ML estimates for possibly hypothetical materials (not calculations)

We ran ML-r²SCAN on GdYO₂Te (Cmc2₁) (remark: without LO-TO splitting) and found that its ω_max(Γ) is 525 1/cm.